ML-r2SCAN+rVV10 predicts that a-Se0.53S0.37In0.1 (remark: a learned potential made the glass) has a density of 3.76 g/cm³.
ML-r2SCAN+rVV10 gives a-S0.93Ag0.07 (remark: a learned potential made the glass) a density of 2.54 g/cm³.